Learned estimates of DFT results for real and hypothetical materials (not simulated directly)

formula  method  remark  ΦBn [eV]
c-BN(001) contacted by MnCoSi  ML-r2SCAN with HSE06 band edges  this method failed a lab check  3.22
GaSb(001) contacted by PdGa  ML-r2SCAN with HSE06 band edges  this method failed a lab check  0.40